These calculated values have been blurred a little, so none is exact.

In this work, the top of the highest hop in which the guest moves for the As–vacancy pair moving on the N sublattice in β-Si<sub>3</sub>N<sub>4</sub> (q = +1) at the approximate DFT-HSE06 level is about 3.61 eV.
Estimated migration barrier (in all three dimensions) for interstitial Fe diffusion in zinc blende BAs (q = 0, unpaired electrons: 2) (approximate DFT-HSE06): about 2.08 eV.
Approximate DFT-r2SCAN predicts the migration barrier (within the (0 0 1) plane) for the S–vacancy pair moving on the O sublattice in wurtzite ZnO (q = +2) to be about 1.52 eV.
Approximate DFT-r2SCAN binding energy (positive if they attract) (O_C(0) + Si_C(0) → O_C–Si_C(0)) for a complex of a substitutional O impurity at the C site and Si on the C site in 4H-SiC (P6<sub>3</sub>mc): 1.2 eV.
The entry for a complex of a substitutional Si impurity at the In site and a vacant In site in CuAu-I ordered In<sub>0.5</sub>Ga<sub>0.5</sub>As (P-4m2, ordered arrangement of the alloy atoms) (remark: v_In can rearrange into a lower defect) records the approximate DFT-r2SCAN binding energy (positive if they attract) (Si_In(+1) + v_In(-2) → Si_In–v_In(-1)) as about 1.1 eV.
For a system consisting of a substitutional B impurity (Ge or Si site) at the Si<sub>0.5</sub>Ge<sub>0.5</sub>-on-Si(110) interface (1.19×10¹⁴ cm⁻²) (remark: the alloy is an ordered stand-in), the approximate DFT-HSE06 segregation energy (from the interior of Si) is -0.26 eV.
System: the Rh Σ19(331) GB with F_Rh at the loose site; functional: approximate r²SCAN (Ansatz, on a learned potential's structure, mesh ang: 32); segregation energy per defect: -2.09 eV.
For a complex of Se at a substitutional site and Cl in an interstitial position in diamond cubic Si, the binding energy (positive if they attract) (between neutral defects) at the approximate DFT-HSE06 level of theory is 1.22 eV.
System: a substitutional Zn impurity (Ge or Si site) at the Si<sub>0.5</sub>Ge<sub>0.5</sub>-on-Si(111) interface (1.95×10¹⁴ cm⁻²) (remark: the alloy is an ordered stand-in); functional: approximate DFT-HSE06; segregation energy (from the interior of Si0.5Ge0.5): 0.0 eV.
For the transition level above valence band (+1/0) of Zn on Al's site in alpha-Al2O3 (R-3c), approximate PBE0 yields about 0.9 eV.
For a complex of a substitutional In impurity at the Ga site and a substitutional Sc impurity at the Ga site in wurtzite GaN, approximate DFT-HSE06 gives the binding energy (positive if they attract) (between neutral defects) as -0.1 eV.
Approximate DFT-HSE06 puts the binding energy (positive if they attract) (between neutral defects) for a complex of Se at a substitutional site and H in an interstitial position in Si-I at about 1.99 eV.
In approximate DFT-HSE06, the binding energy (positive if they attract) (between neutral defects) associated with Be on B's site next to a vacancy of B in BN (F-43m) (remark: Be_B–v_B can rearrange into a lower defect) is 1.28 eV.
